Machine-learning estimates, not calculations

Q: What does surrogate r²SCAN+rVV10 give for IrGe₄ (101̄1) (P3₁21)/InTe (100) (Fm3̄m)?
A: The W_sep is 0.9 J/m².